Estimated by a model fitted to DFT

At the surrogate HSE level, an oxygen–manganese defect pair (O_N–Mn_Al) in AlN shows an E_bind (Fermi energy at the valence band edge, positive = bound) of -1.17 eV.
At the surrogate HSE level, a chromium–barium defect pair (Cr_i–Ba_Zr) in ordered Hf0.5Zr0.5O2 (space group Pc, monoclinic) (ordered alloy phase) (remark: shallow levels aren't counted) shows a (0/−) acceptor level below the conduction band of 2.28 eV.
At the surrogate r²SCAN level, V_Ta-mediated Ge_Ta diffusion in rock salt TaC (space group Fm-3m, cubic) shows a migration barrier of 4.45 eV.
According to surrogate HSE, a carbon–phosphorus defect pair (C_i–P_Y) in bixbyite Y2O3 (remark: shallow levels aren't counted) has a (6+/4+) transition level above the valence band of 1.57 eV.
According to estimated HSE, a sodium–indium defect pair (Na_i–In_Al) in sapphire (Al2O3) has an E_bind (neutral defects, positive = bound) of 0.94 eV.
At the ML-HSE level, a chromium–tungsten defect pair (Cr_i–W_Hf) in monoclinic HfO2 (space group P2_1/c, monoclinic) shows an E_bind ((W_Hf-Cr_i)[0] formed from W_Hf[0] + Cr_i[0], positive = bound) of 0.62 eV.
According to estimated HSE, a silicon–molybdenum defect pair (Si_In–Mo_In) in bixbyite In2O3 has an E_bind ((Mo_In-Si_In)[3+] formed from Mo_In[2+] + Si_In[+], positive = bound) of -0.1 eV.
At the ML-HSE level, a copper–manganese defect pair (Cu_i–Mn_Ge) in α-quartz GeO2 (remark: shallow levels aren't counted) shows a (2+/+) double donor level above the valence band of 1.39 eV.
At the ML-HSE level, a complex of the vanadium interstitial and a substitutional fluorine impurity at the selenium site in 2H-WSe2 (space group P6_3/mmc, hexagonal) shows an E_bind ((F_Se-vanadium_i)[2+] formed from F_Se[0] + vanadium_i[2+], positive = bound) of 0.45 eV.
At the ML-HSE level, a titanium–chlorine defect pair (Ti_Si–Cl_C) in 4H-SiC (space group P6_3mc, hexagonal) shows an E_bind ((Cl_C-Ti_Si)[3+] formed from Cl_C[3+] + Ti_Si[0], positive = bound) of 0.95 eV.
According to estimated HSE, a nickel–sodium defect pair (Ni_i–Na_Ga) in GaSb (remark: shallow levels aren't counted) has an acceptor ionization energy (0/−) of 0.12 eV.
According to ML-predicted HSE, As on O's site next to interstitial F in wurtzite ZnO (space group P63mc) has an E_bind (Fermi energy at the valence band edge, positive = bound) of 2.77 eV.
At the ML-HSE level, Be on B's site next to interstitial F in h-BN (space group P63/mmc) shows an E_bind ((Be_B-F_i)[2−] formed from Be_B[−] + F_i[−], positive = bound) of -0.56 eV.
At the ML-HSE level, Cr on C's site next to interstitial Ni in C (space group Fd-3m) (remark: shallow levels aren't counted) shows a (−/2−) double acceptor level above the valence band of 5.08 eV.
According to estimated HSE, W migration by the interstitial mechanism in Si2N2O (space group Cmc21) (orthorhombic, charge +1) has a migration barrier of 0.78 eV.
At the surrogate HSE level, a strontium–gallium defect pair (Sr_Zr–Ga_O) in monoclinic ZrO2 (remark: shallow levels aren't counted) shows a (5+/3+) transition level above the valence band of 0.64 eV.
At the ML-HSE level, Na on Si's site next to interstitial Fe in alpha-quartz SiO2 (space group P3221) (remark: shallow levels aren't counted) shows an acceptor ionization energy (0/−) of 2.71 eV.
According to ML-r²SCAN, V_N-mediated B_N diffusion in TiN has a migration barrier of 4.11 eV.
According to ML-estimated HSE, a carbon–arsenic defect pair (C_N–As_Si) in β-Si3N4 has an E_bind (Fermi energy at the conduction band edge, positive = bound) of -1.26 eV.
At the ML-estimated HSE level, a tantalum–rhenium defect pair (Ta_Mo–Re_Mo) in 2H-MoS2 (remark: shallow levels aren't counted) shows an acceptor ionization energy (0/−) of 1.42 eV.
At the ML-HSE level, a lanthanum–arsenic defect pair (La_Ga–As_Ga) in GaAs shows an E_bind ((As_Ga-La_Ga)[0] formed from As_Ga[0] + La_Ga[0], positive = bound) of 0.27 eV.
At the ML-predicted HSE level, a lithium–boron defect pair (Li_i–B_Mg) in MgO shows an E_bind (neutral defects, positive = bound) of 1.94 eV.
According to ML-predicted HSE, an arsenic–aluminum defect pair (As_In–Al_Zn) in InGaZnO4 (space group P2/m, monoclinic) (ordered alloy phase) has an E_bind (Fermi energy at the conduction band edge, positive = bound) of 0.08 eV.
According to ML-estimated HSE, a strontium–calcium defect pair (Sr_Ga–Ca_Ga) in beta-Ga2O3 (space group C2/m, monoclinic) has an E_bind ((Ca_Ga-Sr_Ga)[0] formed from Ca_Ga[0] + Sr_Ga[0], positive = bound) of 0.54 eV.
At the ML-HSE level, a gold–gold defect pair (Au_Si–Au_Si) in Si shows an E_bind ((Au_Si-Au_Si)[0] formed from Au_Si[0] + Au_Si[0], positive = bound) of 1.57 eV.
At the ML-HSE level, V_Al-mediated La_Al diffusion in AlAs (charge state -3) shows a migration barrier of 2.42 eV.
At the ML-predicted r²SCAN level, interstitial vanadium diffusion in zinc blende ZnS (space group F-43m, cubic) (charge state +2) shows a migration barrier of 1.23 eV.
According to surrogate HSE, a carbon–phosphorus defect pair (C_i–P_N) in GaN has an E_bind ((P_N-C_i)[3+] formed from P_N[+] + C_i[2+], positive = bound) of 0.99 eV.
According to ML-HSE, a beryllium–potassium defect pair (Be_i–K_Sn) in tetragonal SnO has an E_bind ((K_Sn-Be_i)[+] formed from K_Sn[−] + Be_i[2+], positive = bound) of 0.75 eV.
According to ML-predicted HSE, a complex of the vanadium interstitial and a substitutional lutetium impurity at the zinc site in ZnTe has an E_bind ((Lu_Zn-vanadium_i)[+] formed from Lu_Zn[+] + vanadium_i[0], positive = bound) of 0.33 eV.
According to surrogate HSE, In on Ca's site next to Ti on Ca's site in CaF2 (space group Fm-3m) (remark: shallow levels aren't counted) has an acceptor ionization energy (0/−) of 7.64 eV.
According to estimated HSE, a scandium–aluminum defect pair (Sc_Ge–Al_Ge) in zinc blende Si0.5Ge0.5 (ordered alloy phase) has an E_bind ((Al_Ge-Sc_Ge)[−] formed from Al_Ge[−] + Sc_Ge[−] + h⁺, positive = bound) of -0.03 eV.